Surrogate-model predictions

| crystal | theory | remark | result |
|---|---|---|---|
| film of Nb(110) on Al-ended Nb₂AlC(0001) | surrogate r2SCAN+rVV10 | this method has passed no lab check, and failed one on pairs that react | ideal work of separation (W_sep) 4.08 J/m^2 |
| cubic LuPd(111) grown on cubic SrMg(100) | surrogate r2SCAN+rVV10 | - | separation work 2.37 J/m^2 |
| monoclinic NbSb₂(20-1) grown on bixbyite Dy₂O₃(110) | surrogate r2SCAN+rVV10 | this method failed a lab check: work of separation | separation work 0.71 J/m^2 |
| cubic NiAl(110) grown on orthorhombic CaTi₂O₄(001) | surrogate r2SCAN+rVV10 | - | separation work 1.77 J/m^2 |
| Pm-3m Ni3Si(110) on Cmcm Hf3AlN(021) | surrogate r2SCAN+rVV10 | - | separation work 4.97 J/m^2 |
| P21/m Pt6Si5(001) on I4/mcm Zr2Si(211) | surrogate r2SCAN+rVV10 | - | separation work 3.59 J/m^2 |
| R-3m PtCoO2(01-12) on Fm-3m Ag(110) | surrogate r2SCAN+rVV10 | - | separation work 1.62 J/m^2 |
| hexagonal Re(10-11) grown on tetragonal NbAs(101) | surrogate r2SCAN+rVV10 | - | separation work 4.29 J/m^2 |
| F-43m SiC(100) on P63/mmc LaSeF(10-12) | surrogate r2SCAN+rVV10 | - | separation work 2.34 J/m^2 |
| face-centered cubic Ac(111) grown on rutile-type RuO₂(101) | surrogate r2SCAN+rVV10 | - | separation work 4.09 J/m^2 |
| P-3m1 HfTe2(0001) on Cmcm YSi(111) | surrogate r2SCAN+rVV10 | - | separation work 0.77 J/m^2 |
| Fm-3m YSb(100) on Pnnm PtGe2(101) | surrogate r2SCAN+rVV10 | - | separation work 1.68 J/m^2 |
| film of Co(0001) on Si-ended Mo₃Si(110) | surrogate r2SCAN+rVV10 | this method has passed no lab check, and failed one on pairs that react | ideal work of separation (W_sep) 3.93 J/m^2 |
| cubic VH₂(111) grown on MgCu2-type YNi₂(111) | surrogate r2SCAN+rVV10 | - | separation work 2.66 J/m^2 |
| Pm-3m HoHg(111) on P42/mnm CoGa3(001) | surrogate r2SCAN+rVV10 | - | separation work 2.8 J/m^2 |
| orthorhombic Sr₃GeO(100) grown on B1 HoN(100) | surrogate r2SCAN+rVV10 | - | separation work 0.78 J/m^2 |
| orthorhombic TiGe₂(001) grown on ε-GaSe(0001) | surrogate r2SCAN+rVV10 | this method failed a lab check: work of separation | separation work 0.42 J/m^2 |
| P213 CoSi(111) on P-3m1 CaZn2P2(0001) | surrogate r2SCAN+rVV10 | this method failed a lab check: work of separation | separation work 2.16 J/m^2 |
| cubic ScPt₃(111) grown on tetragonal Sn(100) | surrogate r2SCAN+rVV10 | - | separation work 2.54 J/m^2 |
| film of Zn(0001) on β-silicon nitride-type Si₃N₄(10−10) | surrogate r2SCAN+rVV10 | this method failed its lab check | ideal work of separation (W_sep) 0.97 J/m^2 |
| rhombohedral NaLuS₂(10-14) grown on tetragonal SrMoO₄(001) | surrogate r2SCAN+rVV10 | - | separation work 0.91 J/m^2 |
| hexagonal Be(0001) grown on 4H SiC(0001)B | surrogate r2SCAN+rVV10 | this method failed a lab check: work of separation | separation work 3.13 J/m^2 |
| cubic BP(111)B grown on hexagonal SrIn₂P₂(0001) | surrogate r2SCAN+rVV10 | - | separation work 1.78 J/m^2 |
| hexagonal ScB₂(11-20) grown on hexagonal Zr₃Al₃C₅(0001) | surrogate r2SCAN+rVV10 | - | separation work 2.68 J/m^2 |
| orthorhombic RuAs₂(010) grown on rhombohedral LiRhO₂(0001) | surrogate r2SCAN+rVV10 | - | separation work 0.6 J/m^2 |
| rhombohedral AgScO₂(11-20) grown on trigonal SiO₂(10-10) | surrogate r2SCAN+rVV10 | - | separation work 2.39 J/m^2 |
| CuAu-type NbIr(101) grown on rhombohedral As(0001) | surrogate r2SCAN+rVV10 | - | separation work 2.11 J/m^2 |
| P-421c Pd4Se(110) on P42/n Zr3Ge(100) | surrogate r2SCAN+rVV10 | - | separation work 4.78 J/m^2 |
| MAX-phase V₂GaC(0001) grown on cubic LaRu₂(111) | surrogate r2SCAN+rVV10 | - | separation work 3.05 J/m^2 |
| Pnnm In4Se3(010) on P-4m2 InGaAs2(100) [zincblende (110)] | surrogate r2SCAN+rVV10 | - | separation work 0.5 J/m^2 |
| hexagonal LaGa₂(10-11) grown on monoclinic Sr₂Ru₃O₁₀(100) | surrogate r2SCAN+rVV10 | - | separation work 2.72 J/m^2 |
| cubic YB₆(111) grown on α-CaF₂(111) | surrogate r2SCAN+rVV10 | this method failed a lab check: work of separation | separation work 0.77 J/m^2 |